Machine-learning estimates, not calculations

We ran estimated r2SCAN+rVV10 on an Ag(111)/SrF2(111) (fluorite type) stack (remark: this method failed a lab check: a work of adhesion's change between two substrates) and found that its work of separation is 0.43 J m-2.
We ran estimated r2SCAN+rVV10 on an YPt2(110) [Fd-3m]/Au(100) [Fm-3m] junction and found that its work of separation is 2.8 J m-2.
When a Mo3Te4(01-12) [R-3]/Cu(110) [Fm-3m] junction is calculated with estimated r2SCAN+rVV10, the work of separation is 1.28 J m-2.
We ran estimated r2SCAN+rVV10 on I41md NbP(001) on P-62m Pd2Si(10-10) and found that its work of separation is 4.36 J m-2.
When a TmIn3(110) [Pm-3m]/NbAs(001) [I41md] junction is calculated with estimated r2SCAN+rVV10, the work of separation is 2.92 J m-2.
We ran estimated r2SCAN+rVV10 on P3121 BaZnO2(01-12) on I41/a SrZnF4(001) and found that its work of separation is 1 J m-2.
When a PdAs2(110) [Pa-3]/Ti5Se4(100) [I4/m] junction is calculated with estimated r2SCAN+rVV10, the work of separation is 1.09 J m-2.
We ran estimated r2SCAN+rVV10 on a LaRu2(100) [Fd-3m]/AlSb(100) [F-43m] junction (remark: this method failed a lab check: work of separation) and found that its work of separation is 2.56 J m-2.
When a PtTe2(0001) [P-3m1]/Ca2GeO4(101) [Pnma] junction is calculated with estimated r2SCAN+rVV10 (remark: this method failed a lab check: work of separation), the work of separation is 0.44 J m-2.
We ran estimated r2SCAN+rVV10 on a Ge2Sb2Te5(0001) [P-3m1]/SiO2(110) [I-42d] junction and found that its work of separation is 0.33 J m-2.
We ran estimated r2SCAN+rVV10 on a Mo2C(101) [Pbcn]/GaS(0001) [P63/mmc] junction (remark: this method failed a lab check: work of separation) and found that its work of separation is 1.1 J m-2.
When a CdSe(111)A [F-43m]/TlBiTe2(0001) [R-3m] junction is calculated with estimated r2SCAN+rVV10, the work of separation is 0.43 J m-2.
We ran estimated r2SCAN+rVV10 on an InGaO3(10-10) [P63/mmc]/YPO4(100) [I41/amd] junction and found that its work of separation is 1.1 J m-2.
When a TaNi2(110) [I4/mmm]/MnIr(112) [P4/mmm] junction is calculated with estimated r2SCAN+rVV10, the work of separation is 4.44 J m-2.
When a La(001)/Ta3N5(011) (pseudobrookite type) stack is calculated with estimated r2SCAN+rVV10 (remark: this method failed its lab check), the work of separation is 2.52 J m-2.
When a CoB(110) [Pnma]/ZnAs(010) [Pbca] junction is calculated with estimated r2SCAN+rVV10 (remark: this method failed a lab check: work of separation), the work of separation is 2.34 J m-2.